Surrogate-model predictions

Compound, Functional, Remark, Work of interfacial separation [J m-2]
Cmcm ZrSi(010) on P42/nmc HgI2(001), ML-estimated r2SCAN+rVV10, this method failed a lab check: work of separation, 0.48
Fm-3m Ar(110) on Fd-3m C(100), ML-estimated r2SCAN+rVV10, -, 0.44
NiSi(001) on NdSb(100), ML-estimated r2SCAN+rVV10, -, 1.67
Mo3Ge(110) on SrCN2(11-20), ML-estimated r2SCAN+rVV10, this method failed a lab check: work of separation, 1.32
Bi(0001) on MnAl(001), ML-estimated r2SCAN+rVV10, -, 1.47
Ni2Si(101) on TaAs(001), ML-estimated r2SCAN+rVV10, -, 4.67
Pd2B(110) on TiB2(0001), ML-estimated r2SCAN+rVV10, -, 4.31
NdPt2(110) on Na3OCl(110), ML-estimated r2SCAN+rVV10, this method failed a lab check: work of separation, 1.43